Estimated by a model fitted to DFT

Within ML-estimated r2SCAN+rVV10, orthorhombic Li2PdO2 (001) on top of cubic MgAl2O4 (100) is found to have a work of separation of 1.82 J/m².

FeB-type ZrGe (001) on top of fcc Ac (100) was studied in ML-estimated r2SCAN+rVV10, where its work of separation equals 2.07 J/m².

Within ML-estimated r2SCAN+rVV10, Na(110) on NbN(001) (rock salt structure) (remark: this method has passed no lab check, and failed one on pairs that react) is found to have a work of separation of 0.76 J/m².

rhombohedral Ba3Nb2O8 (01-12) on top of orthorhombic LaScO3 (001) was studied in ML-estimated r2SCAN+rVV10, where its work of separation equals 1.34 J/m².

trigonal Tm2O2S (0001) on top of orthorhombic Si2N2O (010) was studied in ML-estimated r2SCAN+rVV10, where its work of separation equals 2.35 J/m².

Im-3m K(111) on Fm-3m Pd(111) was studied in ML-estimated r2SCAN+rVV10, where its work of separation equals 1.65 J/m².

Within ML-estimated r2SCAN+rVV10, orthorhombic FeAl3Si2 (100) on top of trigonal MgCl2 (0001) (remark: this method failed a lab check: work of separation) is found to have a work of separation of 0.21 J/m².

fcc Au (111) on top of cubic ZnS (100) was studied in ML-estimated r2SCAN+rVV10 (remark: this method failed a lab check: work of separation), where its work of separation equals 0.94 J/m².

Within ML-estimated r2SCAN+rVV10, hexagonal ZnO (11-20) on top of rhombohedral CaPtF6 (01-12) is found to have a work of separation of 0.96 J/m².

Within ML-estimated r2SCAN+rVV10, Pm-3m Cu3Au(100) on Pbcn Rh2O3(100) (remark: this method failed a lab check: work of separation) is found to have a work of separation of 2.61 J/m².

rhombohedral SrSn2As2 (0001) on top of orthorhombic SrCaGe (001) was studied in ML-estimated r2SCAN+rVV10 (remark: this method failed a lab check: work of separation), where its work of separation equals 0.7 J/m².

tetragonal BaSe3 (001) on top of rhombohedral RbLaS2 (0001) was studied in ML-estimated r2SCAN+rVV10, where its work of separation equals 0.28 J/m².

orthorhombic ZrGe2 (010) on top of rhombohedral BiFeO3 (11-20) was studied in ML-estimated r2SCAN+rVV10 (remark: this method failed a lab check: work of separation), where its work of separation equals 2.75 J/m².

Within ML-estimated r2SCAN+rVV10, oP10-CrB4 (101) on top of tetragonal Ba2HfS4 (001) (remark: this method failed a lab check: work of separation) is found to have a work of separation of 0.9 J/m².

R-3c Zr3O(0001) on P4/mmm MnAl(001) was studied in ML-estimated r2SCAN+rVV10, where its work of separation equals 3.92 J/m².

Within ML-estimated r2SCAN+rVV10, cubic YPo (100) on top of bcc W (110) is found to have a work of separation of 1.97 J/m².